Surrogate-model predictions

At the ML-r²SCAN+rVV10 level, tetragonal Gd₂BiO₂(001) covered by cubic Pd(111) shows a separation work of 3.74 J/m2.
According to ML-r²SCAN+rVV10, cubic AlSb(111)B covered by tetragonal BaSe₃(100) has a separation work of 1.3 J/m2.
According to ML-r²SCAN+rVV10, trigonal Ti₂O(01-11) covered by rhombohedral MoB₂(01-12) has a separation work of 4.1 J/m2.
According to ML-r²SCAN+rVV10, cubic CeO₂(110) covered by orthorhombic SiS₂(010) has a separation work of 0.31 J/m2.
According to ML-r²SCAN+rVV10, I4/mcm CuAl2(110) on P63/mmc MoSe2(0001) (remark: this method failed a lab check: work of separation) has a separation work of 0.52 J/m2.
At the ML-r²SCAN+rVV10 level, orthorhombic LaScO₃(100) covered by cubic HfRu(110) (remark: this method failed a lab check: work of separation) shows a separation work of 2.32 J/m2.
At the ML-r²SCAN+rVV10 level, cubic CoAl₂O₄(100) covered by tetragonal BaTiO₃(100) shows a separation work of 2.39 J/m2.
At the ML-r²SCAN+rVV10 level, W(110)/K2NiF4-type Sr₂TiO₄(001) (remark: this method failed a lab check: a work of adhesion's change between two substrates) shows an ideal work of separation (W_sep) of 1.44 J/m2.
At the ML-r²SCAN+rVV10 level, trigonal Nd₂O₂Se(0001) covered by hexagonal Hf₅Si₃(0001) (remark: this method failed a lab check: work of separation) shows a separation work of 1.94 J/m2.
According to ML-r²SCAN+rVV10, orthorhombic Na₂PtO₂(010) covered by cubic PtSn₂(110) (remark: this method failed a lab check: work of separation) has a separation work of 0.97 J/m2.
At the ML-r²SCAN+rVV10 level, Rh(111)/scheelite-type LiYF₄(101) (remark: this method failed a lab check: a work of adhesion's change between two substrates) shows an ideal work of separation (W_sep) of 0.61 J/m2.
At the ML-r²SCAN+rVV10 level, rhombohedral Bi(0001) covered by hexagonal RhTe(10-10) shows a separation work of 0.45 J/m2.
At the ML-r²SCAN+rVV10 level, trigonal Ta₂C(10-10) covered by orthorhombic ScGe(010) shows a separation work of 3.31 J/m2.
At the ML-r²SCAN+rVV10 level, Pm-3m NbRh3(110) on Pnma PrScO3(100) (remark: this method failed a lab check: work of separation) shows a separation work of 2.37 J/m2.
At the ML-r²SCAN+rVV10 level, Ce(111)/B-terminated aluminium diboride-type TaB₂(0001) (remark: this method has passed no lab check, and failed one on pairs that react) shows an ideal work of separation (W_sep) of 4.81 J/m2.
At the ML-r²SCAN+rVV10 level, tetragonal CuBS₂(103) covered by orthorhombic Cu₃Ge(100) (remark: this method failed a lab check: work of separation) shows a separation work of 1.02 J/m2.